Surrogate-model predictions

MnAs (10-10) on top of AlTi4N3 (0001) by ML-r²SCAN+rVV10 -> separation work 3.12 J/m²
Hf3Si2 (100) on top of SiGe (110) by ML-r²SCAN+rVV10 (remark: this method failed a lab check: work of separation) -> separation work 3.07 J/m²
P63/mmc Ti3SiC2(10-12) on P4/mmm TiAlN2(001) [rock salt (100)] by ML-r²SCAN+rVV10 -> separation work 2.55 J/m²
Ru7B3 (10-10) on top of Cu (111) by ML-r²SCAN+rVV10 -> separation work 3.64 J/m²
P41212 TeO2(101) on C2/m CuNbO3(110) by ML-r²SCAN+rVV10 -> separation work 0.66 J/m²
TaTe4 (100) on top of Ti5Si4 (101) by ML-r²SCAN+rVV10 -> separation work 1.71 J/m²
P63/mmc Ta3AlC2(0001) on Fm-3m TaC(100) by ML-r²SCAN+rVV10 -> separation work 3.91 J/m²
HfH2 (112) on top of PtP2 (110) by ML-r²SCAN+rVV10 (remark: this method failed a lab check: work of separation) -> separation work 2.96 J/m²
TmAu (110) on top of cubic CuI (110) by ML-r²SCAN+rVV10 (remark: this method failed a lab check: work of separation) -> separation work 1.38 J/m²
ScNi2 (100) on top of PdCoO2 (0001) by ML-r²SCAN+rVV10 -> separation work 4.8 J/m²
P63/mmc Re(0001) on P63/mcm Zr5Al3C(10-10) by ML-r²SCAN+rVV10 -> separation work 4.08 J/m²
Pt2Ge (10-10) on top of Te2O5 (10-1) by ML-r²SCAN+rVV10 (remark: this method failed a lab check: work of separation) -> separation work 1.27 J/m²
Y (0001) coating on ZrO2-terminated cubic perovskite-structured BaZrO3 (001) by ML-r²SCAN+rVV10 (remark: this method failed a lab check: a work of adhesion's change between two substrates) -> ideal work of separation (W_sep) 1.66 J/m²
Lu2Si2O7 (110) on top of K2PtCl4 (111) by ML-r²SCAN+rVV10 -> separation work 0.44 J/m²
Pnma Nb2C(011) on R-3 CaSnO3(01-12) by ML-r²SCAN+rVV10 (remark: this method failed a lab check: work of separation) -> separation work 2.11 J/m²
Nb2GaC (0001) on top of Cu2ZnGeSe4 (101) by ML-r²SCAN+rVV10 (remark: this method failed a lab check: work of separation) -> separation work 3.33 J/m²
VB (001) on top of LaRh (111) by ML-r²SCAN+rVV10 -> separation work 3.26 J/m²
TiW (111) [bcc (111)] on top of Fe3Si (111) by ML-r²SCAN+rVV10 -> separation work 4.67 J/m²
AlF3 (01-12) on top of KCl (100) by ML-r²SCAN+rVV10 -> separation work 0.31 J/m²
SrMg (111) on top of ErMg (111) by ML-r²SCAN+rVV10 -> separation work 1.73 J/m²
La (111) coating on rock salt-structured KCl (001) by ML-r²SCAN+rVV10 (remark: this method failed a lab check: a work of adhesion's change between two substrates) -> ideal work of separation (W_sep) 0.43 J/m²
Zr2Ni (101) on top of cubic GeTe (100) by ML-r²SCAN+rVV10 (remark: this method failed a lab check: work of separation) -> separation work 2.91 J/m²
fcc Co (110) on top of BaCeO3 (001) by ML-r²SCAN+rVV10 (remark: this method failed a lab check: work of separation) -> separation work 1.89 J/m²
RuAl (110) on top of Sr3Sn2O7 (100) by ML-r²SCAN+rVV10 (remark: this method failed a lab check: work of separation) -> separation work 0.89 J/m²
TaIr3 (100) on top of TaC (100) by ML-r²SCAN+rVV10 -> separation work 3.85 J/m²
CuS (0001) on top of Sb2Te (0001) by ML-r²SCAN+rVV10 -> separation work 0.74 J/m²
Pd3S (001) on top of Ti2AlC (0001) by ML-r²SCAN+rVV10 -> separation work 4.42 J/m²
WTe2 (001) on top of ThSe (100) by ML-r²SCAN+rVV10 -> separation work 0.71 J/m²
I4/mmm TaNi2(001) on I4/mmm Y2BiO2(101) by ML-r²SCAN+rVV10 -> separation work 1.98 J/m²
Pbam Ru5Si3(010) on Pm-3m YbHg(100) by ML-r²SCAN+rVV10 -> separation work 2.91 J/m²
P6422 TaSi2(10-10) on Pnma LaScO3(001) by ML-r²SCAN+rVV10 (remark: this method failed a lab check: work of separation) -> separation work 2.08 J/m²
P-421c Pd4S(100) on Cm AlGa3N4(010) [wurtzite (11-20)] by ML-r²SCAN+rVV10 (remark: this method failed a lab check: work of separation) -> separation work 2.47 J/m²